ML estimates for materials that may not exist (not first-principles results):

When an YPd3/AlN(0001) Schottky contact is calculated with ML-r2SCAN with HSE06 band edges (remark: this method failed a lab check), the E_c − E_F at the interface is 2.81 eV.
When Cu3 Ni3 P4 Y2 in Amm2, No. 38 is calculated with ML-DFT-HSE06, the estimated electronic band gap is 0.00 eV.
We ran ML-r2SCAN+rVV10 on Cr1 Hf1 P1 in P-62m, No. 189 and found that its shear modulus G is 127 GPa.
We ran ML-r2SCAN with HSE06's shift on amorphous HfZrLaOx (Hf:Zr:La = 53:42:5) (remark: a learned potential made the glass; this method failed a lab check) and found that its estimated E_Tauc is 5.23 eV.